Learned estimates of DFT results for known or invented materials (not calculations).

ML-r²SCAN + spin-orbit coupling gives PtBr2F2 (space group C2/c) a spin-splitting coefficient α for conduction electrons of 0.0000 eV Å.
ML-r²SCAN+U predicts that GaMo3O6(PO4)2 (space group P21/m) has a largest gap in the phonon spectrum of 146 cm-1.
ML-r2SCAN meta-GGA gives La2ScRhPd2Sn3 (space group Amm2) a best-axis ρλ of 17.4 ×10⁻¹⁶ Ω m².
ML-HSE06 hybrid DFT predicts that YOsCl5 (yttrium osmium chloride) (space group Cmcm) has an estimated minimum direct band gap with spin-orbit coupling of 2.66 eV.
ML-r2SCAN meta-GGA predicts that Ti5Sb (titanium antimonide) (space group C2/m) has a DOS(EF) of 0.81 per eV per atom.
ML-r2SCAN meta-GGA predicts that La10YCoGe2 (space group C2/m) has a spin polarisation of the current of 2 %.
ML-r2SCAN meta-GGA predicts that Mn6GaFe6SnGeB (space group Cmm2) has a largest gap in the phonon spectrum of 116 cm-1.
ML-r2SCAN meta-GGA gives the Zn-Al compound Zn4Al (space group I4/m) a −ε1/ε2 at 633 nm of 4.57.
ML-r2SCAN meta-GGA predicts that the Sc-Mg-Sn compound Sc2MgSn4 (space group I4/mmm) has a −ε1/ε2 at 633 nm of 0.20.
ML-r²SCAN+rVV10 and r²SCAN gives Sr11CdGa2Sb4Te9 (space group Cmm2) a maximum longitudinal piezoelectric strain constant of 5.9 pC/N.
ML-r²SCAN+rVV10 predicts that Ba2SrCa2SeCl8 (space group P21/c) (300 K) has a frequency below which phonons contribute 50% of κL of 29.8 cm-1.
ML-r²SCAN+rVV10 with HSE06 band edges predicts that cubic MgS(100) with a cubic ZrIr3(100) overlayer (remark: this method failed a lab check) has a ΦBp of 2.90 eV.
ML-r²SCAN+U+rVV10 predicts that RbKMnBr4 (rubidium potassium manganese bromide) (space group P21/m) has a m*_DOS,h of 4.9 m₀.
ML-r2SCAN meta-GGA gives the Ba-Sr-Pd-Au compound Ba2Sr3Pd5Au10 (space group Cmcm) a cohesive energy per atom of 3.89 eV per atom.
ML-r²SCAN+U+rVV10 predicts that CaMn2Cd6Pd3I24 (space group C2/m) has a separation between the lowest conduction band and the next one of the same spin of 0.12 eV.
ML-r2SCAN meta-GGA gives the Pt-Mn compound Pt2Mn (space group I4/mmm) a reflectance (λ = 633 nm) of 63.0 %.
ML-r2SCAN meta-GGA predicts that the Ta-Cr-Ga compound Ta3Cr8Ga (space group P3m1) has an ε″ (interband, 5 eV) of 13.5.
ML-r2SCAN meta-GGA gives Er3CuAl3Ge2 (erbium copper aluminum germanide) (space group P-62m) a ρλ of 20.9 ×10⁻¹⁶ Ω m².
ML-r2SCAN meta-GGA gives Sr9Zn5In3O6 (strontium zinc indium oxide) (space group C2/m) a vibrational zero-point energy of 30.8 meV/atom.
ML-r2SCAN meta-GGA predicts that NiGaClO6 (space group P-31c) has a cohesive energy per atom of 3.59 eV per atom.
ML-r2SCAN meta-GGA predicts that the Gd-Ru-Al compound Gd2RuAl (space group P4/mmm) has a σ_abs/V for a small spherical nanoparticle in water at λ = 700–1350 nm of 5.35 μm²/μm³.
ML-r2SCAN meta-GGA predicts that the (010) face of P2Te2O9 (space group Fdd2) (from the bulk band edges) has an E_vac − E_CBM of 4.77 eV.
ML-r2SCAN meta-GGA gives LaNiPdAs2 (lanthanum nickel palladium arsenide) (space group I-4m2) a R_min at the reflectivity dip of 41.7 %.
ML-r2SCAN meta-GGA predicts that Fr2ZnSnS4 (francium zinc tin sulfide) (space group Pmn21) has an energy of the next conduction band above the lowest one of 0.55 eV.
ML-r²SCAN+rVV10 with HSE06 band edges gives cubic MgAl2O4(100) with a D03 Fe3Si(100) overlayer (remark: this method failed a lab check) a ΦBp of 4.19 eV.
ML-r2SCAN meta-GGA gives LaMgCuGe (lanthanum magnesium copper germanide) (space group F-43m) a σ_abs/V for a small spherical nanoparticle in water at λ = 700–1350 nm of 5.53 μm²/μm³.
ML-r²SCAN+U predicts that ScMnInO4 (scandium manganese indium oxide) (space group Amm2) has a saturation magnetic polarisation Js of 0.000 T.
ML-r²SCAN+rVV10 predicts that TlCu2AsH6 (space group R-3) has a m*_DOS,h of 1.71 m₀.
ML-r²SCAN with HSE06 band edges predicts that the Sr_Ag defect in K2Ag4S3 (potassium silver sulfide) (space group C2/m) (growth conditions most conducive to defect formation) (remark: further charges may be stable) has a formation energy at the VBM for charge state +1 of 0.98 eV.
ML-r²SCAN+rVV10 shifted to the HSE06 gap gives CsKInBr5 (cesium potassium indium bromide) (space group Cmcm) a birefringence at 589 nm of 0.030.
ML-r2SCAN meta-GGA predicts that the Ca-Sc-Al-Fe compound CaSc7Al7Fe (space group Amm2) has a maximum Drude plasma frequency of 2.48 eV.
ML-r2SCAN meta-GGA predicts that the Ag-Au-Hg compound AgAu2Hg2 (space group C2/m) has a reflectance (λ = 450 nm) of 65.0 %.